Predictions of a model fitted to DFT.

When intermetallic LaAl (No. 8) is calculated with ML-DFT-r2SCAN, the A^U is 0.52.
When Y₆P₃Sr₂Te (No. 8) is calculated with ML-DFT-r2SCAN, the atomic volume is 29.0 Å³ per atom.
When NbK₂O₃F (No. 107) is calculated with ML-r²SCAN+SOC, the bandgap (r2SCAN, SOC included) is 2.07 eV.
We ran ML-DFT-HSE06 on the lanthanum rhodium ruthenium oxide La₂RhRuO₈ (No. 2) and found that its below-gap reflectance is 0.191.